# ML estimates for known or invented materials (not calculations)

| Compound | Space group | Case | Theory | Remark | Result |
|---|---|---|---|---|---|
| HfZr4ScCuRh | Cmcm | - | ML-r2SCAN, from the Fermi surface | - | mean plasma frequency 2.9 eV |
| Cu2MgTe4 | I-42m | - | ML-r2SCAN | - | bulk elastic modulus 39 GPa |
| MoSeS | P-3m1, no. 164 | fluorine-for-sulfur substitution (F_S) | an ML model of the study of a defect (r2SCAN+rVV10, against HSE06's band edges) | further charges may be stable | formation energy of the defect with the Fermi level at mid-gap, under growth conditions that favour it 1.5 eV |
| Fm-3m Pt(111) on Pm-3m KZnF3(110) | - | - | ML-r2SCAN+rVV10 with HSE06 band edges | this method failed a lab check | Φ_Bn 2.9 eV |
| Na7MgZn4Ag4 | Fmmm, no. 69 | (1 1 1) surface plane | ML-r2SCAN | - | work function φ 2.7 eV |
| a-(Al2O3)0.818(ZrO2)0.182 | - | - | ML-r2SCAN with HSE06's shift | a learned potential made the glass; this method failed a lab check | predicted Tauc bandgap E_g 5.7 eV |
| non-crystalline Ag0.24Si0.13Te0.63 | - | - | ML-r2SCAN+rVV10 | a learned potential made the glass | Young modulus 31 GPa |
| non-crystalline Ti0.92Na0.08O1.88 | - | - | ML-r2SCAN+rVV10 | a learned potential made the glass | density ρ 3.9 g/cm3 |
| junction between In0.875Al0.125P0.25Sb0.75 and MgTe0.75Se0.25, (110) orientation, at the in-plane lattice constant of MgSe0.25Te0.75 | - | - | ML-HSE06 + SOC | this method failed a lab check | valence-band offset (first layer minus the second layer) 1.5 eV |
| Zr3Pt gate on amorphous ZrO2, interfacial oxygen 7 nm⁻² | - | - | ML-r2SCAN | a learned potential made the glass; this method failed a lab check | EWF 3.6 eV |
| amorphous Sb68Si26Zn6 oxide | - | - | ML-r2SCAN+rVV10 | a learned potential made the glass | Young modulus 67 GPa |
| NaZr5Te10 | P-1, no. 2 | (0 1 -1) surface plane | ML-r2SCAN+rVV10 | - | work function φ 3.7 eV |
| SnP2N4 | Pna21 | - | ML-r2SCAN+rVV10 | - | bulk elastic modulus 91 GPa |
| AgInSe2 | P-1, no. 2 | - | ML-r2SCAN and r2SCAN+rVV10 | - | high-frequency dielectric constant ε_∞ 8 |
| C17H17FO | P21, no. 4 | - | ML-r2SCAN+rVV10 | - | effective mass (holes) 10 mₑ |
| amorphous Al69As22Y9 oxide | - | - | an ML model of a learned potential | - | density ρ 3.4 g/cm3 |
| V2Te2O9 | P21/c, no. 14 | molybdenum-for-vanadium substitution (Mo_V) | ML-HSE06 | further charges may be stable | (+/0) thermodynamic transition level above the valence band edge 2.1 eV |
| ordered Ga0.75Al1.25O3 | Ia-3d, no. 230 | (1 1 0) surface plane, from the bulk band edges | ML-r2SCAN | - | valence band maximum below the vacuum level 8.1 eV |
| CaY3O2N2 | P3m1 | - | ML-PBEsol | - | predicted VBM–CBM gap 0.0 eV |
| hexagonal ZnO(10-10)/orthorhombic Rb2PtS2(011) heterojunction | - | - | ML-r2SCAN+rVV10 with HSE06 band edges | - | valence-band offset (film minus the substrate) -1.5 eV |
| Ga2Ge5Te2Se3 | I-42d, no. 122 | (2 1 1) surface plane | ML-r2SCAN+rVV10 | - | surface energy per unit area 0.6 J m⁻² |
| BaZrNb2O8 | P-3m1, no. 164 | - | ML-GW (G0W0 from r2SCAN) | - | predicted VBM–CBM gap 6.4 eV |
| CsKCdPb | Ama2, no. 40 | - | ML-r2SCAN | - | predicted VBM–CBM gap 0.4 eV |
| Pb4Sn2BiAsS13 | Pmm2, no. 25 | (0 1 0) surface plane | ML-r2SCAN | - | surface energy per unit area 0.2 J m⁻² |
| non-crystalline Lu0.56Zr0.26Hf0.18O1.72 | - | - | ML-r2SCAN+rVV10 | a learned potential made the glass | Young modulus 131 GPa |
| non-crystalline Ge0.65Te0.12Se0.23 | - | - | ML-r2SCAN+rVV10 | a learned potential made the glass | formation energy per atom 0.0 eV atom⁻¹ |
| V4CoTiC4 | Pmmm, no. 47 | - | ML-r2SCAN | - | shear modulus 156 GPa |
| LiSbO2 | C2/c, no. 15 | neutral missing antimony atom (v_Sb), Sb-rich | ML-r2SCAN+rVV10 | - | E_form 4.1 eV |
| NbSnRu3S5 | Cm, no. 8 | - | ML-r2SCAN+rVV10 | - | ΔE_f -0.7 eV atom⁻¹ |
| amorphous Hf82Y18 oxide | - | - | ML-r2SCAN+rVV10 | a learned potential made the glass | density ρ 8.8 g/cm3 |
| junction between InAs and Al0.9375In0.0625As, (001) orientation, at the in-plane lattice constant of AlSb | - | - | ML-HSE06 + SOC | this method failed a lab check | valence-band offset (first layer minus the second layer) 0.1 eV |
| junction between GaSb0.8125As0.1875 and GaSb, (001) orientation, at the in-plane lattice constant of In0.125Al0.875Sb | - | - | ML-HSE06 + SOC | this method failed a lab check | conduction-band offset (second layer minus the first layer) 0.2 eV |